ML-r²SCAN+rVV10 gives amorphous 69.3ZrO2-11.7Ta2O5-11.2SiO2-7.8TiO2 (mol%) (remark: a learned potential made the glass) a mean bond length of 2.05 Å.

ML-DFT-r2SCAN predicts that Au2Fe6Pd (space group No. 12) has an absorption of a small sphere in water (400 to 700 nm) of 17 μm²/μm³.